ML estimates for possibly hypothetical materials (not calculations).

ZnTi3Os2(PO4)6 (No. 146) | ML-r²SCAN+U | estimated volume deformation potential of the band gap a_V -0.61 eV
Rb2NiTe2 (Immm) | ML-r²SCAN+rVV10 | estimated volume deformation potential of the band gap a_V 0.10 eV
CaTi3Nb4O17 (No. 63) | ML-DFT (r2SCAN) | estimated volume deformation potential of the band gap a_V -1.88 eV
Hg10H14Fe2Cl4MnN2Ba4 (No. 2) | ML-r²SCAN+rVV10 | estimated volume deformation potential of the band gap a_V 1.30 eV